β-In₀.₅Ga₁.₅O₃/β-Al₀.₂₅Ga₁.₇₅O₃ heterojunction, strained to β-Ga₂O₃ (−201) by an ML model of a dielectric-dependent hybrid with spin–orbit coupling (remark: this method failed a lab check) → VBM of β-In₀.₅Ga₁.₅O₃ relative to β-Al₀.₂₅Ga₁.₇₅O₃ 0.33 eV